Read every value below as a machine-learned estimate of what the stated method would give, not as a calculation or measurement. Some random noise has been added.

The ML-HSE06 number for the complex binding energy (sum of the two neutral formation energies minus that of the neutral pair) of interstitial N in the first coordination shell of Se occupying one As site in AlAs (F-43m) is about 1.2 eV.
For reference, the ML-HSE06 binding energy (separated minus paired, all defects neutral) for the Cl_O substitutional defect in the first coordination shell of the V_O defect in cuprite Cu2O is 0.35 eV.
For GeO2 (P42/mnm) with an extra H atom between lattice sites sitting right next to one Hf atom in an interstitial position, ML-HSE06 gives the defect-pair binding energy (all species neutral, positive for attraction) as -0.2 eV.
Estimated neutral-state binding energy for zinc-blende GaAs with an interstitial N atom sitting right next to Se at a site normally held by As (ML-HSE06): about 1.3 eV.
The table lists the ML-HSE06 pair binding energy (neutral charge states, negative if unbound) for the first-neighbour pair formed by the Ag-on-Ge substitution and substitutional P on the Si site in SiGe, ordered as zinc blende (the real alloy is random) as about 1.59 eV.
This section concerns the TiN(001)/Mo2C(111) (ζ-Fe2N structure) interface with Mn at an areal density of 13.6 nm^-2 (remark: this method has passed no lab check, and failed one on pairs that react), whose relaxed work of separation (cost per unit area of detaching the film, with the impurity on the more favourable face) in ML-r2SCAN+rVV10 is about 4.5 J/m2.
For Te substituting for Si at the interface between amorphous Al0.6Nd0.4O1.5 and Si(001) (remark: an idealized interface; a learned potential made the glass), ML-r2SCAN gives the minimum segregation energy (interface minus semiconductor interior, at the most favourable site) as -0.4 eV.
The ML-r2SCAN number for the energy of segregation (dopant at the optimal interface site minus dopant in the semiconductor) of the Zn/Ge(001) interface with an interstitial Al atom (remark: an idealized interface) is -2.8 eV.
For the nearest-neighbour configuration of a single N vacancy and Ca substituting for Si in β-Si3N4, the neutral-state binding energy expected from ML-HSE06 is 6.0 eV.
The relaxed adhesion energy (work per area to split the interface, minimized over which surface keeps the impurity) that ML-r2SCAN assigns to Cr(110) deposited over 6.9 atoms/nm² of S on CaF2(111) (fluorite structure) (remark: not checked against measurements) is about 0.1 J/m².
Evaluating the dopant segregation energy (positive if the dopant prefers the semiconductor interior to every interface site) for the Ti interstitial located at the Si(111)/CrGe boundary (remark: an idealized interface) with ML-r2SCAN gives -1.03 eV.
Entry for Zn on a host lattice site with one Ti atom in place of a host Ge atom as its nearest neighbour in germanium: ML-HSE06 pair binding energy (neutral charge states, negative if unbound) = 0.4 eV.
The ML-HSE06 prediction for the binding energy (energy released when two neutral defects form a neutral pair) of Mo at a site normally held by La paired with B substituting for La at nearest-neighbour distance in La2O3 is 0.6 eV.
